Estimates for ideal, clean interfaces

bcc K (111)/hexagonal Tc (0001); ML-predicted r²SCAN+rVV10; ideal work of separation: 1.19 J m-2
cubic Laves phase ZrW2 (100)/cubic LuS (100); ML-predicted r²SCAN+rVV10; ideal work of separation: 2.78 J m-2